Approximate values: calculated results with some random noise added.

Turning to Al_Ge at the GaAs/Ge(001) heterointerface (0.78×10¹⁴ cm⁻²), the approximate r2SCAN interfacial segregation energy (Ge bulk reference) amounts to about -0.66 eV.
With the approximate LDA (VASP, mesh ang: 32) functional, the mean segregation energy ΔE_seg per point defect for a Σ27(115) Co GB with O_i in cavity 1 works out to -0.2 eV.
Applied to a F–N defect pair (FO–NO) in alpha-Al₂O₃ (remark: F_O–N_O(+4) may not be converged; the host may rearrange around F_O–N_O(+4)), approximate r2SCAN gives the E_bind ((F_O–N_O)⁺⁴ from F_O⁺¹ + N_O⁺³, positive if bound) as -0.9 eV.
We report the approximate HSE06 impurity segregation energy (interface minus bulk GaN) for O_N at the AlN/GaN(0001) interface (2.85×10¹⁴ cm⁻²) as about 0.13 eV.
Going by approximate HSE06, the metastable transition level ε(-2/-1) measured down from the CBM for F on O's site next to P on Si's site in HfSiO4 (I41/amd) should be about 1.5 eV.
Density functional theory with approximate r²SCAN+rVV10 with HSE06 band edges puts the barrier height for holes going from the film to the substrate for B(011̄2)/HfGeO₄(001) at 4.4 eV.
The approximate r2SCAN data give the segregation energy at the most favorable site for Ta in hcp Co at 800 K as -0.33 eV.
Method: approximate HSE06 with spin–orbit coupling; property: barrier height for holes going from the first layer to the second layer; structure: the InP/In₀.₈₇₅Ga₀.₁₂₅As₀.₆₈₇₅P₀.₃₁₂₅ heterojunction on a (001) InP substrate; value: about -0.19 eV.
Checked the approximate r2SCAN impurity-vacancy binding energy (positive for attraction) for In migration by the vacancy mechanism in Ir (Fm-3m, fcc, on Ir's site, paired with a vacancy of Ir) and got 0.31 eV.
